Estimates only: a machine-learned model predicted what each named method would give, and no value below is a calculation or measurement. Some random noise has been added.

Note on a single Al atom replacing Si at the boundary between Si(110) and a film of Ru (remark: an idealized interface): minimum segregation energy (interface minus semiconductor interior, at the most favourable site) with ML-estimated r²SCAN is about -1.4 eV.
The ML-estimated r²SCAN data give the bulk-to-interface transfer energy (dopant energy at the best interface site minus that in the semiconductor) for a single Li interstitial at the boundary between Si(100) and a film of BaGe (remark: an idealized interface) as -0.2 eV.
Here the best-site segregation energy (interface minus semiconductor interior) for a substitutional Se atom in the interfacial region of Sr (fcc)/Si(110) (remark: an idealized interface) is given by ML-estimated r²SCAN as about -4.72 eV.
In ML-estimated HSE06, the binding energy (positive if they attract) (between neutral defects) associated with substitutional sodium complexed with substitutional tin in cubic diamond (C) is 4.3 eV.
For a system consisting of B-terminated aluminium diboride-type TiB2(0001) coated with La(001), with Ti at a dose of 5.3e14 cm^-2 at the boundary (remark: not checked against measurements), the ML-estimated r²SCAN work of adhesion (energy per area to part the interface into relaxed surfaces, leaving the impurity where the energy is lower) is about 3.34 J m-2.
System: a substitutional Te atom at the Zn (hcp)/Si(100) interface (remark: an idealized interface); functional: ML-estimated r²SCAN; segregation energy per atom (most stable interface position minus a position inside the semiconductor): -1.62 eV.
With exchange and correlation described by ML-estimated r²SCAN+rVV10, the work of separation for C-terminated ζ-Fe2N-type W2C(110) coated with Sb(0001), with 1.3e15 S atoms per square centimetre at the boundary (remark: this method has passed no lab check, and failed one on pairs that react) is 0.62 J m-2.
Going by ML-estimated HSE06, the binding energy (positive if they attract) (between neutral defects) for substitutional Bi on the Ga site next to an In vacancy defect (BiGa–VIn) in InGaZnO4 (#10, ordered alloy structure) should be 3.3 eV.
When an overlayer of Co(0001) on zircon-type ZrSiO4(100) with B at an areal density of 6.3 nm^-2 at the buried interface (remark: this method failed a lab check: a work of adhesion's change between two substrates) is treated with ML-estimated r²SCAN+rVV10, the relaxed separation work is about 1.2 J m-2.
Next is a single H adatom next to Li at a site normally held by Mo in ML MoSe2, where ML-estimated HSE06 puts the pairing energy (isolated neutral defects minus neutral pair, positive if bound) at 1.6 eV.
With the ML-estimated HSE06 functional, the E_bind (isolated defects minus complex) for neutral pair from neutral constituents for a nearest-neighbor Ag(Ge)–C(i) pair in Ge works out to 1.4 eV.
Our ML-estimated r²SCAN estimate of the segregation energy for a single Ru interstitial at the buried interface of Yb (fcc)-covered Si(100) (remark: an idealized interface) is -1.5 eV.
